Estimated by a model fitted to DFT

{"compound": "tetragonal CoGa₃(111)/hexagonal Cd(0001)", "method": "ML-estimated r2SCAN+rVV10", "ideal work of separation [J/m²]": 1.37}
{"compound": "orthorhombic CaSO₄(100)/rhombohedral CuRhO₂(101̄4)", "method": "ML-estimated r2SCAN+rVV10", "ideal work of separation [J/m²]": 0.32}
{"compound": "orthorhombic CsCuO(010)/tetragonal RbAlF₄(100)", "method": "ML-estimated r2SCAN+rVV10", "ideal work of separation [J/m²]": 0.62}
{"compound": "cubic SrHg(111)/fcc Cu(111)", "method": "ML-estimated r2SCAN+rVV10", "ideal work of separation [J/m²]": 1.94}
{"compound": "Pm-3m YbPd(110) on Pm-3m ScRh3(111)", "method": "ML-estimated r2SCAN+rVV10", "ideal work of separation [J/m²]": 2.92}
{"compound": "hexagonal YCu₅(101̄0)/orthorhombic Rb₂Se₃(110)", "method": "ML-estimated r2SCAN+rVV10", "remark": "this method failed a lab check: work of separation", "ideal work of separation [J/m²]": 1.99}
{"compound": "film of In(101) on NbO(110) (niobium monoxide type)", "method": "ML-estimated r2SCAN+rVV10", "remark": "this method has passed no lab check, and failed one on pairs that react", "ideal work of separation [J/m²]": 2.15}
{"compound": "P63/mmc Mg(0001) on Pm-3m Rb3AuO(100)", "method": "ML-estimated r2SCAN+rVV10", "remark": "this method failed a lab check: work of separation", "ideal work of separation [J/m²]": 0.61}
{"compound": "monoclinic Pb₂O₃(100)/orthorhombic SrSnO₃(001)", "method": "ML-estimated r2SCAN+rVV10", "ideal work of separation [J/m²]": 1.04}
{"compound": "cubic YSe(100)/orthorhombic Cu₂GeTe₃(010)", "method": "ML-estimated r2SCAN+rVV10", "ideal work of separation [J/m²]": 0.85}
{"compound": "tetragonal NbP(101)/tetragonal BaTe₂(101)", "method": "ML-estimated r2SCAN+rVV10", "remark": "this method failed a lab check: work of separation", "ideal work of separation [J/m²]": 1.69}
{"compound": "Fm-3m Au(111) on Fm-3m ZrB12(100)", "method": "ML-estimated r2SCAN+rVV10", "ideal work of separation [J/m²]": 2.38}